Learned estimates of DFT results for known or invented materials

ML-HSE06+D3 gives orthorhombic CaCo₂O₃ (Cmc2₁) an estimated band gap of 3.14 eV. ML-DD-RSH-CAM with spin-orbit coupling predicts that rhombohedral ZnCS₃ (R3̄c) has an estimated band gap of 3.09 eV. ML-HSEsol predicts that triclinic Sr₇Hg₈ZnS₁₆ (P1̄) has an estimated band gap of 2.92 eV. ML-HSE06 gives KCl (Fm-3m) an estimated band gap of 6.62 eV.